# Surrogate-model predictions for real and hypothetical materials

[ML-DFT (r2SCAN)] Ca2ZnP2 (P63/mmc): κ_L (avg., isotopically pure, 300 K, r2SCAN-BTE) = 3.7 W m-1 K-1